A fitted model's guesses for real and hypothetical materials:

AgFeO2 (space group R3m) by ML-r2SCAN+U and HSE06 → static dielectric constant 15.7
ZrHI3 (space group Ima2) by ML-DFT-r2SCAN → mean electron effective mass 2.19 m_e
Hf6MnFe5 intermetallic (space group No. 65) by ML-DFT-r2SCAN → predicted band gap 0.00 eV
Ca4OS3 (space group No. 31), H at an interstitial site (H(i)) by ML-DD-RSH-CAM (remark: further charges may be stable) → transition level above valence band (+1/0) 3.38 eV
Ta3Ir5Ru2Au3 intermetallic (space group No. 125) by ML-DFT-r2SCAN → plasma frequency 3.84 eV
Rb2SnP2O8 (space group No. 147), neutral missing O atom (v(O)), at the O-rich extreme by ML-DFT-r2SCAN → formation energy 4.39 eV
Mn3Se2S2 (space group No. 2) by ML-DFT-r2SCAN → plasma frequency 1.31 eV
Ba2ZnAg4Pt3 intermetallic (space group No. 183) by ML-DFT-r2SCAN → shear modulus 27.1 GPa
amorphous Si-Ta-Se (41 at.% Ta and 14 at.% Se, balance Si) by ML-r2SCAN+rVV10 (remark: a learned potential made the glass) → Young's modulus 139 GPa
Sc3PtN (space group Pnma) by ML-DFT-r2SCAN → shear modulus 62 GPa
gallium niobium oxide GaNbO4 (space group No. 6), missing Nb atom (v(Nb)) by ML-DFT-HSE06 (remark: further charges may be stable) → transition level above valence band (+1/0) 1.29 eV
Ta2Ni4Zn3 (space group P-3m1), neutral Ta vacancy, Ta-rich by ML-DFT-r2SCAN → formation energy 2.12 eV